ML-r²SCAN gives InIrSi in Pnma, No. 62 a B of 151 GPa.